Estimates for ideal, clean interfaces

Task: estimate the estimated r2SCAN+rVV10 result for P42/mnm CrO2(110) on Cmcm VB(010).
Answer: work of interfacial separation 4.1 J m⁻²

Task: estimate the estimated r2SCAN+rVV10 result for F-43m AlP(110) on Fm-3m AgCl(110).
Answer: work of interfacial separation 1.5 J m⁻²

Task: estimate the estimated r2SCAN+rVV10 result for I4/mmm MoSi2(110) on P63/mmc Ru(0001).
Answer: work of interfacial separation 5.3 J m⁻²

Q: What does estimated r2SCAN+rVV10 give for RuB₂(110) on top of YB₄(100)?
A: The work of interfacial separation is 2.7 J m⁻².

Q: What does estimated r2SCAN+rVV10 give for P63/mmc Ru(0001) on P6/mmm TaB2(0001)?
A: The work of interfacial separation is 5.9 J m⁻².

Q: What does estimated r2SCAN+rVV10 give for Zr(0001) on VC(110) (rock salt structure) (remark: this method has passed no lab check, and failed one on pairs that react)?
A: The work of separation (WoS) is 5.7 J m⁻².

Q: What does estimated r2SCAN+rVV10 give for tetragonal BaTiO₃(100) on top of TlCl(110)?
A: The work of interfacial separation is 0.7 J m⁻².

Task: estimate the estimated r2SCAN+rVV10 result for the interface between Fe(110) and ZnAl₂O₄(001) (remark: this method failed a lab check: a work of adhesion's change between two substrates).
Answer: work of separation (WoS) 1.3 J m⁻²